# Approximate values from a learned model for materials that may not exist (not first-principles results)

We ran an ML model of an optimally tuned hybrid with spin-orbit coupling on Ag2InFeS4 in I-4 and found that its predicted band gap is 1.9 eV.
When Yb<sub>4</sub>CaLi<sub>3</sub>H<sub>8</sub>Cl<sub>8</sub> in P-1, No. 2 is calculated with ML-HSE06, the predicted band gap is 2.3 eV.
When SnOHN in Pnma, No. 62 is calculated with ML-HSE06, the predicted band gap is 3.0 eV.
When BiOF in P42/m is calculated with ML-HSE06, the predicted band gap is 4.4 eV.
When Cd<sub>2</sub>Zn<sub>5</sub>TeSe<sub>6</sub> in Cm, No. 8 is calculated with ML-HSE06, the predicted band gap is 1.9 eV.
We ran ML-HSE06 on Ni<sub>6</sub>Sr<sub>3</sub>Sb<sub>4</sub>P<sub>2</sub> in Immm, No. 71 and found that its predicted band gap is 0.0 eV.
When C<sub>12</sub>H<sub>18</sub>ClIrO in P1, No. 1 is calculated with ML-HSE06, the predicted band gap is 4.1 eV.
We ran ML-HSE06 on Sc<sub>3</sub>MnCa<sub>3</sub>Se<sub>8</sub> in P4mm, No. 99 and found that its predicted band gap is 0.0 eV.
When CdPt<sub>4</sub>CsB<sub>2</sub> in I-42m, No. 121 is calculated with ML-HSE06, the predicted band gap is 0.0 eV.
We ran ML-HSE06 on Ba<sub>3</sub>GeS<sub>5</sub> in R-3m, No. 166 and found that its predicted band gap is 2.6 eV.
When IrCuS<sub>2</sub> in P-4m2, No. 115 is calculated with ML-HSE06, the predicted band gap is 0.1 eV.
When YTlK<sub>2</sub>I<sub>6</sub> in C2, No. 5 is calculated with ML-HSE06, the predicted band gap is 4.0 eV.
We ran ML-HSE06 on HfAg<sub>2</sub>SeO<sub>6</sub> in R3, No. 146 and found that its predicted band gap is 2.1 eV.
When TaBeBO<sub>5</sub> in P4/nmm, No. 129 is calculated with ML-HSE06, the predicted band gap is 4.8 eV.
We ran ML-HSE06 on RuW<sub>2</sub>Te<sub>4</sub> in P-1, No. 2 and found that its predicted band gap is 0.5 eV.
When silver niobium oxide in P4mm, No. 99 is calculated with ML-HSE06, the predicted band gap is 2.6 eV.
We ran ML-HSE06 on Mg<sub>3</sub>Li<sub>4</sub>BaH<sub>12</sub> in P2<sub>1</sub>/m, No. 11 and found that its predicted band gap is 3.9 eV.
We ran ML-HSE06 on CdTlRbBr<sub>6</sub> in P312, No. 149 and found that its predicted band gap is 2.7 eV.
When Zn<sub>2</sub>MgBaSi<sub>2</sub> in P-3m1, No. 164 is calculated with ML-HSE06, the predicted band gap is 0.0 eV.
We ran ML-HSE06 with spin-orbit coupling on NaSnP in P63mc and found that its predicted band gap is 1.1 eV.
When SrCdPH in C2/c is calculated with ML-HSE06, the predicted band gap is 2.1 eV.
When ScCuSe<sub>2</sub> in C2/c, No. 15 is calculated with ML-GW (G0W0@r2SCAN), the predicted band gap is 1.3 eV.
When Y<sub>5</sub>CsS<sub>8</sub> in C2/m, No. 12 is calculated with ML-HSE06, the predicted band gap is 3.1 eV.
We ran an ML model of an optimally tuned hybrid with spin-orbit coupling on C5H5NO3S in P21/c and found that its predicted band gap is 5.7 eV.